Estimates from a network trained on simulations for possibly hypothetical materials (not first-principles results)

According to ML-DFT-r2SCAN, monoclinic Na₂MgSiSe₄ (C2, no. 5) has a G-modulus of 11.4 GPa.
According to ML-r2SCAN+rVV10, amorphous Si80Ge12Fe8 oxide (remark: a learned potential made the glass) has a formation energy relative to the pure elements of -2.78 eV per atom.
At the ML-r2SCAN with HSE06 band edges level, Hf₂Ga₃ deposited on silicon(100), with interfacial Sb (remark: this method failed a lab check) shows a Schottky barrier Φn of 0.25 eV.
At the ML-DFT-r2SCAN level, monoclinic KNaF₃ (C2/m, no. 12) shows an effective hole mass of 13.5 mₑ.
At the ML-DFT-r2SCAN level, a (112̄) slab of monoclinic Sc₂₄MnGa₂C₃S₁₀ (P2₁/m, no. 11) shows a surface formation energy of 1.20 J/m².
At the ML-DFT-r2SCAN level, the (10-12) surface of YTa7O19 (P-6c2) (from the bulk band edges) shows an E_vac − E_VBM of 7.74 eV.
According to ML-r2SCAN with HSE06's shift, non-crystalline Mg₀.₅₇B₀.₄₃OxNy (N/(N+O) = 0.42) (remark: a learned potential made the glass; this method failed a lab check) has an estimated E_Tauc of 4.52 eV.
At the ML-DFT-r2SCAN level, a (110) slab of B2 HoCd shows a work function of 3.75 eV.
At the ML-DFT-r2SCAN level, Ta in Rh at 600 K shows a ΔG_seg (bulk → GB) of -0.19 eV.
At the ML-DFT-r2SCAN level, amorphous La82B9Cr9 oxide (remark: a learned potential made the glass) shows a static dielectric constant of 23.8.
At the ML model of a learned potential level, non-crystalline La₀.₅₉Si₀.₃₇Al₀.₀₄O₁.₆₈₅ shows a density of 4.96 g cm⁻³.
At the ML-DFT-r2SCAN level, orthorhombic OsFeAs (Pnma, no. 62) shows a G-modulus of 61 GPa.
At the ML-r2SCAN+rVV10 level, monoclinic BiS₂ (C2/m, no. 12) shows a Tr(κL)/3 of the isotopically pure material at 300 K (BTE, r2SCAN functional) of 1.87 W/m·K.
According to ML-DFT-HSE06, non-crystalline Si₀.₅Ta₀.₃₅Mg₀.₁₅O₂.₀₂₅ (remark: a learned potential made the glass) has an estimated bandgap with tail states of 4.98 eV.
At the ML-DFT-HSE06 level, monoclinic Co₂Ag₅H₂SeF₁₄ (C2/c, no. 15) shows an estimated band-gap energy of 0.85 eV.
At the ML-DFT-r2SCAN level, orthorhombic Sr(HF₂)₂ (Fddd, no. 70) (at 300 K) shows a lattice thermal conductivity κl in the absence of isotopic disorder of 2.39 W/m·K.
At the ML-DFT-r2SCAN level, a-Si-La-O (cation ratio Si:La = 79:21) (remark: a learned potential made the glass) shows an energy of formation (E_form) of -3.09 eV per atom.
At the ML-DFT-r2SCAN level, monoclinic Sc₅Zn₂Cr₃N₈ (C2/m, no. 12) shows a formation energy of -1.32 eV per atom.
According to ML-r2SCAN with HSE06's shift, amorphous Te89Pb11 oxide (remark: a learned potential made the glass; this method failed a lab check) has an estimated E_Tauc of 3.56 eV.
According to ML-r2SCAN+rVV10, non-crystalline Ag₁₂Sb₂₁Se₆₇ (remark: a learned potential made the glass) has a formation energy relative to the pure elements of -0.03 eV per atom.
At the ML-r2SCAN+rVV10 with HSE06 band edges level, Im-3m K(110) on P42/mnm SnO2(110), fit 2 (remark: this method failed a lab check) shows a Schottky barrier Φn of -0.53 eV.
At the ML-HSE06 on a learned potential's paths level, Ga vacancy hopping in cubic ordered GaSb₀.₁₂₅As₀.₈₇₅ (F4̄3m, no. 216) (ion charge: 3, path: the easiest) shows a barrier height for migration of 1.99 eV.
At the ML-DFT-r2SCAN level, monoclinic EuGe(PO₄)₂ (C2/c, no. 15) (remark: without LO-TO splitting) shows a top zone-centre optical mode of 1189 cm⁻¹.
At the ML-r2SCAN+rVV10 level, non-crystalline Sb₆Si₅₅Te₃₉ (remark: a learned potential made the glass) shows a density of 4.02 g cm⁻³.